## MoS$_{2}$ monolayer/Ta$_{2}$Se
ML-r2SCAN+rVV10 with HSE06 band edges results
remark: this method failed a lab check
electron barrier height: 0.15 eV

## InGaP (In fraction 0.4375)/In$_{0.0625}$Al$_{0.3125}$Ga$_{0.625}$As$_{0.5}$P$_{0.5}$ heterojunction (substrate: AlAs(001))
ML-HSE06 + SOC results
remark: this method failed a lab check
band offset CBM(In$_{0.0625}$Al$_{0.3125}$Ga$_{0.625}$As$_{0.5}$P$_{0.5}$) − CBM(In$_{0.4375}$Ga$_{0.5625}$P): 0.06 eV

## amorphous Si–Mg–O (31 at.% Si, 3.4 at.% Mg and 65.5 at.% O)
an ML model of a learned potential results
mass density (ρ): 2.23 g/cm³

## MgCaBaSbAs (No. 36)
ML-r2SCAN+rVV10 results
remark: without LO-TO splitting
top zone-centre optical mode: 270 cm-1

## Co$_{3}$Fe$_{4}$Si (No. 42)
ML-r²SCAN results
formation enthalpy: -0.16 eV atom⁻¹

## Zr$_{13}$Te$_{18}$ (No. 162)
ML-r²SCAN results
shear modulus of elasticity: 35.3 GPa

## BaO (100) (Fm-3m)/Ga$_{2}$O$_{3}$ (100) (C2/m) interface
ML-r2SCAN+rVV10 with HSE06 band edges results
band offset VBM(BaO) − VBM(Ga$_{2}$O$_{3}$): 1.79 eV

## Sc in Ni at 550 K
ML-r²SCAN results
GB segregation free energy: -0.95 eV

## yttrium oxide fluoride (No. 129), Y-site Zr
ML-HSE results
remark: further charges may be stable
charge-state transition level (+1/0) referenced to the VBM: 5.21 eV

## In0.25Ga0.75As/InP on Al0.4375Ga0.5625P(001)
ML-HSE06 + SOC results
remark: this method failed a lab check
band offset VBM(In$_{0.25}$Ga$_{0.75}$As) − VBM(InP): 0.42 eV

## AgCu(NH3)4(SeCN)3 (C2/m)
ML-r2SCAN+rVV10 results
effective mass of a hole (m*$_{h}$): 6.5 m_e

## Hg$_{3}$Se$_{2}$S (No. 44)
ML-r²SCAN results
Drude plasma frequency: 0.47 eV